# A fitted model's guesses for known or invented materials (not first-principles results)

Ti2C(111)/Ca2Sn(100) stack, coincidence cell 4
functional: ML-r2SCAN+rVV10 with HSE06 band edges
remark: this method failed a lab check
n-type barrier height: 0.1 eV